Machine-learned estimates follow: all values approximate what the named method would give, and none is a calculation or measurement. Some random noise has been added.

The surrogate r2SCAN+rVV10 relaxed work of adhesion for the Sb (0001)/GaN (11-20) interface after the addition of S at a coverage of 1.14 ML (remark: this method failed its lab check) is about 0.4 J/m^2.
According to surrogate DFT-HSE06, the binding energy (positive if they attract) (between neutral defects) for the iron-oxygen pair (Fe_{C}–O_{C}) in diamond (C) equals 5.2 eV.
Going by surrogate DFT-r2SCAN, the interfacial segregation energy (energy at the preferred interface site, taking the semiconductor interior as zero) for an interstitial Mo atom at the HfSiO4/Si (001) interface (remark: an idealized interface; a learned potential made the glass) should be about 0.5 eV.
In the case of an interstitial Cl atom located at the Si (110)/SrSi boundary (remark: an idealized interface), the segregation energy from surrogate DFT-r2SCAN is -4.4 eV.
For a dopant-vacancy complex of composition B3SnV in Ge, the cluster binding energy (isolated neutral vacancy and dopants minus the neutral cluster) expected from surrogate DFT-HSE06 is 1.2 eV.
If you need the segregation energy (best interface site versus semiconductor bulk, negative values favour pile-up) for Zn substituting for Si at the interface of Si (001) with an overlayer of TiCu (remark: an idealized interface), surrogate DFT-r2SCAN gives -1.9 eV.
This section concerns Al (001) on HfSi2 (111) with 9.2 atoms of O per square nanometre between them (remark: not checked against measurements), whose relaxed separation energy per unit area in surrogate DFT-r2SCAN is 0.44 J/m^2.
The surrogate DFT-r2SCAN number for the minimum segregation energy (interface minus semiconductor interior, at the most favourable site) of a single Pt interstitial at the interface of La (fcc) on Ge (111) (remark: an idealized interface) is about -3.58 eV.
The surrogate DFT-r2SCAN prediction for the relaxed separation work (lower of the values for leaving the impurity on the film or on the substrate) of Cd (0001) in contact with baddeleyite-structured ZrO2 (111) across an interface containing Ti impurities at 8.8e14 cm⁻² (remark: not checked against measurements) is 2.1 J/m^2.
Next is an extra Al atom between lattice sites at the interface between Mo3Ge and Si (001) (remark: an idealized interface), where surrogate DFT-r2SCAN puts the segregation energy (minimum dopant energy over interface sites minus its energy within the semiconductor) at -2.64 eV.
Within surrogate DFT-HSE06, the binding energy of the complex (positive if bound) for neutral defects for Ca on Ge's site next to interstitial Ru in zinc-blende SiGe (F-43m, an ordered alloy) comes to 2.64 eV.
Result for the Nb-Hf pair (Nb_{Ge}–Hf_{Ge}) in Ge, surrogate DFT-HSE06 level, pair binding energy (energy released on pairing) for neutral pair from neutral constituents: 1.7 eV.
Turning to the Cl–B complex (Cl_O–B_i) in hexagonal La2O3 (P-3m1, no. 164), the surrogate DFT-HSE06 binding energy of the complex (neutral defects, energy released on pairing) amounts to 1.1 eV.
As for Ni (001) on zinc blende-structured SiC (110) with Mg at 0.28 monolayer coverage where the two meet (remark: not checked against measurements), the relaxed work of separation with surrogate DFT-r2SCAN comes out at about 3.04 J/m^2.
Surrogate DFT-HSE06 predicts the binding energy (positive if they attract) (between neutral defects) for the Zn_Ge-Cuᵢ complex in zinc-blende Si₀.₅Ge₀.₅ (F4̄3m, long-range-ordered alloy) to be 2.0 eV.
